Values estimated by a neural network for materials that may not exist:

## Mn2PtN (I-4m2)
ML-r2SCAN results
G: 78 GPa

## cubic Ba2Si2Te (Fd-3m, #227)
ML-r2SCAN results
G: 13.2 GPa

## R-3m Sb2Te2Se(0001) on P63/mmc MoS2(0001)
ML-r2SCAN+rVV10 with HSE06 band edges results
valence band offset ΔEv (positive if lower in MoS2): 0.82 eV

## hexagonal Mn26Nb9Fe13 (P6/mmm, #191)
ML-r2SCAN results
predicted bandgap energy: 0.00 eV

## monoclinic GdTi5C6 (C2/m, #12)
ML-r2SCAN results
ωp: 3.95 eV

## InGaAs2/a-Ti0.9Al0.1O1.42N0.35 interface
ML-r2SCAN with hybrid band edges results
remark: a learned potential made the glass; this method failed a lab check
electron barrier height: 1.19 eV

## orthorhombic KMgHF2 (Pbcm, #57)
ML-HSE06 results
ion-clamped dielectric constant: 2.24

## triclinic Rb2Al2O(AsO4)2 (P-1, #2)
ML-r2SCAN and HSE06 results
ε(0): 6.02

## crystalline Ti3ScN4 in contact with a-ZrO2
ML-r2SCAN results
remark: a learned potential made the glass
rigid work of separation: 1.98 J m-2

## tetragonal Ti2SiGeTe2 (001) (P4/nmm, #129)
ML-r2SCAN results
WF: 4.81 eV

## orthorhombic In2Al3Sb3As2 (152) (Imm2, #44)
ML-r2SCAN+rVV10 results
surface energy per unit area: 0.74 J m-2

## SrNi2Ga9 (P6/mmm), (21-31) surface
ML-r2SCAN results
WF: 4.08 eV

## ZnGa26N27 (F-43m)
ML-r2SCAN results
enthalpy of formation: -0.59 eV/atom

## rhombohedral Y3Hf2Ga5Pd3Ru2 (R3c, #161)
ML-PBEsol results
ρ(300 K): 108 μΩ cm

## Cu2GeS3(010) on top of NbB(010), coincidence cell 2
ML-r2SCAN+rVV10 results
remark: this method failed a lab check
W_sep: 3.40 J m-2

## orthorhombic Lu3O3(BO3) (Cmc2_1, #36), (131) slab
ML-r2SCAN results
surface energy per unit area: 1.21 J m-2